Estimates, from a fitted model

# ML-estimated θ_D [K]; ML-estimated bulk modulus [GPa]; ML-estimated modulus of elasticity [GPa]
CsBH₆N₂: 250 15.0 21.0
C9.5O0.5H8: 290 8.1 11.8
Fe2AgAs2: 270 90 108
strontium cobalt oxide (SrCo₂O₂): 350 87 124
W-Re-Al compound W₃Re₂Al₃: 430 251 347
Zr2Ru: 260 136 88
LuFeO2: 340 136 150
BaGe₂Sn: 220 39.5 53
La-Ni-Al compound LaNiAl₂: 340 79 107
Nb20.4Ru2.28N3.42Ge3.9: 400 228 277
Zr2Mn: 260 100 76
Pd₁.₉₃Se₀.₀₅V₀.₉₇Al₁.₀₅: 270 164 130
sodium magnesium germanide (Na₂MgGe): 310 30.0 42.1
La2Sb8Rh (space group P4/mmm): 220 66 87
Sn₂BiTeAsS₆: 200 29.8 37.2
LaAsNiS: 290 88 101
GaRbCBr4O (space group P-1): 120 9.5 12.2
Ca3La7FeAsS13: 290 69 83
PGeAu: 260 82 99
Se₀.₀₂Te₀.₉₈: 150 19.5 41.7
gadolinium rhodium boride (GdRhB): 280 129 117
hafnium palladium germanide (HfPd₂Ge₂) (space group I4/mmm): 250 147 111
Sr-Co compound SrCo₂: 240 74 67
Zr-Au-Ga compound ZrAuGa: 320 133 175